Estimated by a model fitted to DFT

film of α-W(110) on Sc3InN(100) | ML-r²SCAN+rVV10 | interfacial work of separation: 3.58 J m⁻²
film of KCuO2(110) on YCuS2(100) | ML-r²SCAN+rVV10 | interfacial work of separation: 0.94 J m⁻²
film of TbN(100) on ScTaO4(010) | ML-r²SCAN+rVV10 | interfacial work of separation: 1.7 J m⁻²
C2/m Ti8Se3(001) on I-42d CuGaSe2(110) | ML-r²SCAN+rVV10 (remark: this method failed a lab check: work of separation) | interfacial work of separation: 2.01 J m⁻²